Surrogate-model predictions for materials that may not exist (not simulated directly)

[ML-r²SCAN] Zn₅Zr(101̄0) slab (P6/mmm): workfunction = 4.3 eV
[ML-r²SCAN] Ba2VO3(PO4) (Cm): effective mass of electrons = 9 m_e
[ML-r²SCAN] CaPd2Ga2 (P4/nmm), (103) surface: workfunction = 3.9 eV
[ML-r²SCAN] AlY₃ (P6₃/mmc): plasma frequency = 2.6 eV
[ML-HSE06] YNi₆Fe (P4/mmm): estimated band gap = 0.0 eV
[ML-r²SCAN] Ag₂BaSiTeSe₃ (P1), temperature: 300: r2SCAN-BTE orientationally averaged lattice thermal conductivity at room temperature in the isotopically pure limit = 0.5 W m⁻¹ K⁻¹
[ML-r2SCAN with HSE06 band edges] Sn2Ta2O7 (Fd-3m), Sn vacancy (remark: further charges may be stable): (0/-) level relative to the valence band maximum = 0.3 eV
[ML-r2SCAN+rVV10 with HSE06 band edges] Pbca PdS₂ (001)/P2₁/c TaON (111) heterostructure: VBO (PdS₂ − TaON) = 1.7 eV